Estimates, from a fitted model

Columns: ML-estimated E_g [eV]; ML-estimated high-frequency permittivity; ML-estimated melting point T_m [K]; ML-estimated room-temperature thermal conductivity [W m⁻¹ K⁻¹]; ML-estimated Debye temperature [K]
Te₃YMgAg is 1.45 8.0 1300 0.87 188
NaCdN is 0.84 6.9 1100 5.8 341
NiAg2SnS4 is 1.24 8.9 980 0.72 212
AgBiTeO is 0.54 15.2 1100 0.61 176
Tl₃Bi₃As₄Se₁₂ is 0.80 14.7 770 0.475 156
Ba3P2.76Ta0.24N7 is 3.47 4.51 1800 3.31 390
GeAsPd is 0.73 21.4 1000 11.1 296
BaBCuS₃ (space group Cmcm) is 2.69 5.4 1200 1.18 276
RbGaSe₂ is 2.71 4.47 1100 1.47 174
K₂Lu₂Sb₂S₉ is 2.09 5.5 1100 1.17 210
Rb₂LiHCl₆ is 4.23 2.60 470 0.57 168
Li₂CaSn₃S₈ is 1.94 6.0 1100 1.27 283
Na₂ZnSnSe₄ is 2.05 5.6 1000 0.87 189
Ba3InSe4Cl0.96F0.04 (space group I4/mcm) is 2.90 5.2 1500 0.69 192
MgAu₂O₄ is 2.18 6.1 1400 6.4 343
K₀.₇₅Na₁.₂₅In₂GeS₆ (space group Cc) is 3.11 4.39 990 1.15 212